Neural-network predictions for known or invented materials (not simulated directly).

When the (01-12) surface of Pd2Co4YSi (No. 166) is calculated with ML-BEEF-vdW, on RPBE's structures, the E_ads(H) from BEEF-vdW is -0.6 eV.